Surrogate-model predictions

- Pd(111) on Co-ended CoSi(111) (FeSi structure): estimated r2SCAN+rVV10 (remark: this method has passed no lab check, and failed one on pairs that react) reversible work per unit area to separate the interface into two free surfaces 3.9 J/m^2
- TmAu (100) on top of AlB2-type YSi₂ (101̄0): estimated r2SCAN+rVV10 work per unit area to separate the interface into two free surfaces 2.64 J/m^2
- BeF₂ (101̄1) on top of AgBr (110): estimated r2SCAN+rVV10 work per unit area to separate the interface into two free surfaces 0.37 J/m^2
- HgIn (011̄2) on top of NaBiO₃ (0001): estimated r2SCAN+rVV10 (remark: this method failed a lab check: work of separation) work per unit area to separate the interface into two free surfaces 1.26 J/m^2
- TiRe (111) on top of CoSi₂ (111): estimated r2SCAN+rVV10 work per unit area to separate the interface into two free surfaces 5 J/m^2
- Ru (101̄1) on top of Hf₂Ge (112): estimated r2SCAN+rVV10 work per unit area to separate the interface into two free surfaces 4.58 J/m^2
- P63/mmc TaS2(0001) on C2/c BiVO4(110): estimated r2SCAN+rVV10 (remark: this method failed a lab check: work of separation) work per unit area to separate the interface into two free surfaces 0.34 J/m^2
- Mo₃Ge (110) on top of AlF₃ (112̄0): estimated r2SCAN+rVV10 (remark: this method failed a lab check: work of separation) work per unit area to separate the interface into two free surfaces 0.91 J/m^2
- LaCuO₃ (101̄4) on top of Pt (100): estimated r2SCAN+rVV10 work per unit area to separate the interface into two free surfaces 2.37 J/m^2
- Bi (011̄2) on top of KO (010): estimated r2SCAN+rVV10 (remark: this method failed a lab check: work of separation) work per unit area to separate the interface into two free surfaces 0.4 J/m^2
- Zr₅Te₆ (101̄1) on top of Co₂MnGe (110): estimated r2SCAN+rVV10 work per unit area to separate the interface into two free surfaces 1.69 J/m^2
- Nb₃Au (110) on top of Nb₃Sn (110): estimated r2SCAN+rVV10 work per unit area to separate the interface into two free surfaces 5.22 J/m^2
- BiOBr (001) on top of cubic ZnS (100): estimated r2SCAN+rVV10 work per unit area to separate the interface into two free surfaces 0.34 J/m^2
- HfH₂ (101) on top of CsPbF₃ (100): estimated r2SCAN+rVV10 (remark: this method failed a lab check: work of separation) work per unit area to separate the interface into two free surfaces 0.73 J/m^2
- I4/mmm ZrH2(112) on C2/m TaSb2(10-1): estimated r2SCAN+rVV10 work per unit area to separate the interface into two free surfaces 1.53 J/m^2
- TaB₂ (101̄1) on top of Pt (100): estimated r2SCAN+rVV10 work per unit area to separate the interface into two free surfaces 4.73 J/m^2
- Pm-3m TmAu(111) on P42/mnm TaO2(101): estimated r2SCAN+rVV10 work per unit area to separate the interface into two free surfaces 2.28 J/m^2
- Im-3m W(111) on Fm-3m BaS(100): estimated r2SCAN+rVV10 (remark: this method failed a lab check: work of separation) work per unit area to separate the interface into two free surfaces 1.27 J/m^2
- Pd (001) bonded to Nb₂C (0001): estimated r2SCAN+rVV10 (remark: this method has passed no lab check, and failed one on pairs that react) reversible work per unit area to separate the interface into two free surfaces 5.61 J/m^2
- P-62m TaN(11-20) on R-3m RbLaS2(10-14): estimated r2SCAN+rVV10 (remark: this method failed a lab check: work of separation) work per unit area to separate the interface into two free surfaces 0.78 J/m^2
- Ti (0001) on top of SrHg (110): estimated r2SCAN+rVV10 work per unit area to separate the interface into two free surfaces 2.17 J/m^2
- P-6m2 MoP(10-11) on I4/mcm Hf2Si(101): estimated r2SCAN+rVV10 work per unit area to separate the interface into two free surfaces 4.08 J/m^2
- Cmcm HfGe2(010) on I41/a CaMoO4(001): estimated r2SCAN+rVV10 (remark: this method failed a lab check: work of separation) work per unit area to separate the interface into two free surfaces 1.73 J/m^2
- Ti₂O₃ (0001) on top of TaO₂ (100): estimated r2SCAN+rVV10 work per unit area to separate the interface into two free surfaces 2 J/m^2